ML estimates for possibly hypothetical materials (not calculations):

Calculations on LaMo3B4O12 (space group R32, No. 155) with ML-r2SCAN+U and HSE06 yield an effective e33 along the optimum direction of 0.5 C/m2.
With ML-r2SCAN+U and HSE06, we obtain for MgZnSrF6 (space group P312, No. 149) an effective e33 along the optimum direction of 0.1 C/m2.